Machine-learning estimates, not calculations

ML-predicted HSE gives W migration by the vacancy mechanism in ZnSe (F-43m) (zinc-blende, on Zn's site, paired with a vacancy of Zn, charge -3) a migration barrier of 1.74 eV.